Surrogate-model predictions

compound, functional, remark, separation work [J/m^2]
ThRh3 (100) [Pm-3m]/SrZn2As2 (10-11) [P-3m1] interface, surrogate r2SCAN+rVV10, this method failed a lab check: work of separation, 3
P-3m1 PdTe2(0001) on Fm-3m PtSn2(111), surrogate r2SCAN+rVV10, -, 0.7
Ag (111) [Fm-3m]/InN (10-10) [P63mc] interface, surrogate r2SCAN+rVV10, this method failed a lab check: work of separation, 1.5
Co2Si (001) [Pnma]/TiSi2 (010) [Cmcm] interface, surrogate r2SCAN+rVV10, -, 4.5
P63/mmc Ti3AlC2(0001) on P63mc AlN(0001)B, surrogate r2SCAN+rVV10, this method failed a lab check: work of separation, 4.7
TiIr3 (110) [Pm-3m]/Au (100) [Fm-3m] interface, surrogate r2SCAN+rVV10, -, 3.6
FeNi (001) [P4/mmm]/ZnGeP2 (100) [I-42d] interface, surrogate r2SCAN+rVV10, this method failed a lab check: work of separation, 2.7
LiTl (100) [Pm-3m]/HfSi (001) [Pnma] interface, surrogate r2SCAN+rVV10, -, 1.8
MoP (10-11) [P-6m2]/PdCu3 (110) [Pm-3m] interface, surrogate r2SCAN+rVV10, -, 3.2
Dy (0001) [P63/mmc]/Y4C5 (010) [Pbam] interface, surrogate r2SCAN+rVV10, -, 3
HfB2 (0001) [P6/mmm]/6H SiC (0001)B interface, surrogate r2SCAN+rVV10, this method failed a lab check: work of separation, 6.4
CaSnO3 (010) [Pnma]/KCl (100) [Fm-3m] interface, surrogate r2SCAN+rVV10, -, 0.4